Predictions of a model fitted to DFT for known or invented materials (not simulated directly):

[ML-r2SCAN shifted to the HSE06 gap] Zn2GdCeP2O2 (P4mm): c-axis refractive index at 589 nm = 2.9